compound & symmetry & method & spin polarization at E$_{F}$ [%] \\
\hline
Pd$_{9}$NiV$_{2}$ & P4/mmm & ML-DFT (r2SCAN) & 14 \\
CrTa$_{3}$B$_{7}$ & Cmcm & ML-DFT (r2SCAN) & 4 \\
Al$_{3}$PdCo$_{2}$ & P4/mmm & ML-DFT (r2SCAN) & 22 \\
IrCo$_{4}$Zr & F$\bar{4}$3m & ML-DFT (r2SCAN) & -53 \\